Machine-learning estimates, not calculations

compound & functional & remark & result \\
\hline
SrPd2(111) deposited on trigonal GeO2(10-10) & surrogate r2SCAN+rVV10 & this method failed a lab check: work of separation & work of separation per unit area 2.73 J/m² \\
CuAl(11-2) deposited on V(100) & surrogate r2SCAN+rVV10 & - & work of separation per unit area 3.64 J/m² \\
film of La(111) on Nb-ended aluminium diboride-structured NbB2(0001) & surrogate r2SCAN+rVV10 & this method has passed no lab check, and failed one on pairs that react & interface separation energy 3.07 J/m² \\
LaZn5(0001) deposited on PrH2(110) & surrogate r2SCAN+rVV10 & - & work of separation per unit area 1.63 J/m² \\
MgRh2O4(110) deposited on CsGeI3(11-20) & surrogate r2SCAN+rVV10 & - & work of separation per unit area 2 J/m² \\
film of Zn(0001) on SiC(11−20) (4H type) & surrogate r2SCAN+rVV10 & this method failed its lab check & interface separation energy 1.71 J/m² \\
SrY2O4(101) deposited on AlN(11-20) & surrogate r2SCAN+rVV10 & - & work of separation per unit area 1.52 J/m² \\
Pt(001) on NiSi(011) (MnP structure) & surrogate r2SCAN+rVV10 & this method has passed no lab check, and failed one on pairs that react & interface separation energy 4.41 J/m² \\
NiSb2(010) deposited on hexagonal GaN(11-20) & surrogate r2SCAN+rVV10 & this method failed a lab check: work of separation & work of separation per unit area 0.79 J/m² \\
Ta2Si(112) deposited on YCo5(0001) & surrogate r2SCAN+rVV10 & - & work of separation per unit area 5.52 J/m² \\
AcH2(110) deposited on Na2S(111) & surrogate r2SCAN+rVV10 & this method failed a lab check: work of separation & work of separation per unit area 0.75 J/m² \\
Y5Ge3(10-10) deposited on BaPbO3(100) & surrogate r2SCAN+rVV10 & this method failed a lab check: work of separation & work of separation per unit area 5.78 J/m² \\
PdGe(111) deposited on TaB2(0001) & surrogate r2SCAN+rVV10 & - & work of separation per unit area 3.91 J/m² \\
Os(0001) deposited on MgPdF6(0001) & surrogate r2SCAN+rVV10 & this method failed a lab check: work of separation & work of separation per unit area 3.54 J/m² \\
Fm-3m HgPo(100) on P6/mmm YB2(10-11) & surrogate r2SCAN+rVV10 & - & work of separation per unit area 1.96 J/m² \\
Pm-3n V3Si(100) on Pm-3m LuPd(110) & surrogate r2SCAN+rVV10 & - & work of separation per unit area 3.14 J/m² \\
P63/mmc Zr3Al3C5(0001) on Pm-3m NdB6(111) & surrogate r2SCAN+rVV10 & - & work of separation per unit area 2.16 J/m² \\
Pm-3m NiAl(110) on Fd-3m SrPd2(100) & surrogate r2SCAN+rVV10 & - & work of separation per unit area 2.61 J/m² \\
Al(110) deposited on SnS2(0001) & surrogate r2SCAN+rVV10 & this method failed a lab check: work of separation & work of separation per unit area 1.45 J/m² \\
Cu3Al(001) deposited on ScPt(110) & surrogate r2SCAN+rVV10 & - & work of separation per unit area 2.66 J/m² \\
F-43m AlP(100) on I-4 ZnGa2Se4(100) & surrogate r2SCAN+rVV10 & - & work of separation per unit area 1.04 J/m² \\
Mo2C(101) deposited on BaZnO2(10-10) & surrogate r2SCAN+rVV10 & this method failed a lab check: work of separation & work of separation per unit area 2.88 J/m² \\
BaNiF6(11-20) deposited on CaAgP(0001) & surrogate r2SCAN+rVV10 & - & work of separation per unit area 2.14 J/m² \\
Pd3Te2(021) deposited on TiGa3(001) & surrogate r2SCAN+rVV10 & - & work of separation per unit area 2.56 J/m² \\